Estimates for ideal, clean interfaces

Formula  Method  Remark  Work of separation W<sub>sep</sub> [J/m2]
TiRe(100) deposited on Sc<sub>2</sub>O<sub>3</sub>(100)  ML-predicted r2SCAN+rVV10  this method failed a lab check: work of separation  1.71
LuPd(110) deposited on FeNi<sub>3</sub>(100)  ML-predicted r2SCAN+rVV10  -  3.76
P63/mmc Ti(0001) on Fm-3m InTe(100)  ML-predicted r2SCAN+rVV10  -  2.41
YGe(111) deposited on Pd<sub>4</sub>Se(110)  ML-predicted r2SCAN+rVV10  -  3.37
R-3m TlBiTe2(10-14) on Fm-3m CeO2(111)  ML-predicted r2SCAN+rVV10  -  0.5
LiGaO<sub>2</sub>(010) (β-NaFeO2 structure) covered by Al(001)  ML-predicted r2SCAN+rVV10  this method failed a lab check: a work of adhesion's change between two substrates  1.74
Sn-terminated SrSnO<sub>3</sub>(010) (orthorhombic perovskite structure) covered by Pd(111)  ML-predicted r2SCAN+rVV10  this method failed a lab check: a work of adhesion's change between two substrates  1.8
ScB<sub>2</sub>(0001) deposited on Ge(111)  ML-predicted r2SCAN+rVV10  this method failed a lab check: work of separation  2.87
Cmc21 Si2N2O(110) on R-3 MgPdF6(01-12)  ML-predicted r2SCAN+rVV10  -  1.54
PrCd(111) deposited on Zn<sub>2</sub>PN<sub>3</sub>(100)  ML-predicted r2SCAN+rVV10  this method failed a lab check: work of separation  1.86
Au(111) deposited on WN(0001)  ML-predicted r2SCAN+rVV10  -  4.11
Ti<sub>2</sub>AlN(0001) deposited on Ta<sub>2</sub>B(101)  ML-predicted r2SCAN+rVV10  -  4.64